These calculated values have been blurred a little, so none is exact.

Estimated energy barrier for three-dimensional migration for interstitial tungsten diffusion in anatase titanium dioxide (+4 charge state) (approximate HSE06): about 1.61 eV.
What does approximate r²SCAN give for the energy barrier for three-dimensional migration of O migration by the interstitial mechanism in TiN (Fm-3m, rock-salt)? 1.33 eV.
In approximate HSE06, the energy barrier for three-dimensional migration associated with interstitial calcium diffusion in zinc telluride (ZnTe) (+2 charge state) is about 1.63 eV.
Within the approximate r²SCAN approximation, the energy barrier for three-dimensional migration for interstitial hydrogen diffusion in silicon (Si) (+1 charge state) takes the value 0.55 eV.
The approximate r²SCAN functional places the energy barrier for three-dimensional migration for diffusion of the F(O)-V(O) complex in rhombohedral lanthanum aluminate (+3 charge state) (remark: The guest and the vacancy have formal charges of one sign, so they may repel, and be kept together only by the definition) at about 1.34 eV.
Estimated energy barrier for three-dimensional migration for interstitial chlorine diffusion in tetragonal strontium titanate (-1 charge state) (approximate r²SCAN): about 1.32 eV.
At the approximate HSE06 level, the Em in the (0 0 1) plane for interstitial ruthenium diffusion in ordered zinc-blende InGaAs₂ (+2 charge state) (remark: At the highest saddle the closed shell isn't the lowest electronic state; If the spin changes on the way, to 2 unpaired electrons, the barrier in r2SCAN could be as low as 0.74 eV; If the spin changes on the way, to 2 unpaired electrons, the barrier in HSE06 could be as low as 0.81 eV) is about 1.17 eV.
The approximate r²SCAN data give the energy barrier for three-dimensional migration for interstitial carbon diffusion in tungsten (W) as 1.65 eV.
Estimated energy barrier for three-dimensional migration for interstitial manganese diffusion in gallium phosphide (GaP) (neutral, unpaired electrons: 3) (approximate HSE06): 0.17 eV.
